# ML estimates (not simulated directly)

When orthorhombic BiVTeO₆ [P2₁2₁2, orthorhombic] is calculated with ML-r²SCAN, the static dielectric constant is 32.1.